Estimated by a model fitted to DFT

At the ML-predicted HSE06 level, a complex of Au substituting for C and In substituting for Si in 4H-SiC shows a charge-conserving binding energy for Au_C(-1) + In_Si(-1) → Au_C–In_Si(-2) of 0.13 eV. According to surrogate HSE06, the Mn_Hf-W_Hf complex in monoclinic HfO2 has a binding energy (positive if they attract) (Mn_Hf(-3) + W_Hf(-1) → Mn_Hf–W_Hf(-4)) of -0.45 eV.